A fitted model's guesses for known or invented materials:

With ML-r²SCAN+rVV10, we obtain for NaCu2SbCl6 (R-3) a me* of 0.85 m_0.
With ML-r²SCAN, we obtain for Sr2EuTaO6 (R-3) a me* of 9.4 m_0.
With ML-HSE06 with spin-orbit coupling where it matters, over all directions, we obtain for Zn2GaAsN4 (I-42m) a me* of 0.215 m_0.
Calculations on Ba2CaCo2SeO9 (P-1) with ML-r²SCAN yield a me* of 12.4 m_0.
With ML-r²SCAN+U, we obtain for RbTi3Si2O(PO4)6 (C2/c) a me* of 12.1 m_0.
With ML-r²SCAN+U, we obtain for Sr2La2CuMnO8 (R-3) a me* of 1.35 m_0.
Calculations on Ba2(NpO2)(NpO3) (Pc) with ML-r²SCAN yield a me* of 0.89 m_0.
With ML-r²SCAN+rVV10, we obtain for AgInTeS (I2_12_12_1) a me* of 0.105 m_0.
Calculations on RbBaZrTaO6 (Cmcm) with ML-r²SCAN yield a me* of 0.53 m_0.
With ML-r²SCAN, we obtain for AcBi2AuSe3O3 (Cm) a me* of 0.39 m_0.
With ML-r²SCAN+rVV10, we obtain for BaTlSbSe3 (P21/m) a me* of 0.30 m_0.
Calculations on RbGdCrMoO8 (P-1) with ML-r²SCAN yield a me* of 10.2 m_0.